Machine-learning estimates, not calculations

HfO2 (space group Pca21), Cu on the Hf site next to interstitial N by ML-predicted HSE06 -> binding energy (positive if they attract) (Cu_Hf(-1) + N_i(+2) → Cu_Hf–N_i(+1)) 2.29 eV
3C-SiC, Mn on the C site paired with an O_Si substitution by ML-predicted HSE06 -> binding energy (positive if they attract) (Mn_C(0) + O_Si(0) → Mn_C–O_Si(0)) 2.71 eV
beta-Ga2O3 (space group C2/m), C_O-Fe_Ga pair by ML-HSE06 -> binding energy (positive if they attract) (C_O(0) + Fe_Ga(0) → C_O–Fe_Ga(0)) 0.02 eV